# Machine-learning estimates for known or invented materials (not first-principles results)

Task: estimate the ML-r²SCAN with HSE06 band edges result for N on O's site in Y3O4Br (space group Cmcm) (remark: further charges may be stable).
Answer: transition level above valence band (0/-1) 2.36 eV

Task: estimate the ML-r2SCAN result for Al₂GaSc₄Zn (space group R3̄m, #166).
Answer: plasma frequency 3.40 eV

Q: What does ML-GW (G0W0 from r²SCAN) give for AlCrF₆ (space group Fm3̄m, #225)?
A: The estimated band gap is 7.11 eV.

Task: estimate the ML-r²SCAN+rVV10 result for RbGeBr2F (space group P21/m).
Answer: electron effective mass 0.65 m_e